Surrogate-model predictions

ML-estimated r2SCAN+rVV10 predicts that Fm-3m Rh2P(111) on P3121 BiPO4(0001) (remark: this method failed a lab check: work of separation) has a work per unit area to separate the interface into two free surfaces of 0.94 J/m^2.